Output of a DFT surrogate for known or invented materials (not simulated directly).

[ML-r²SCAN] FeCa deposited on amorphous HfO2 (remark: a learned potential made the glass; this method failed a lab check): effective work function of the metal on the dielectric = 3.25 eV
[ML-r²SCAN] IrSn deposited on amorphous ZrO2, interfacial oxygen 7 nm⁻² (remark: a learned potential made the glass; this method failed a lab check): effective work function of the metal on the dielectric = 5.00 eV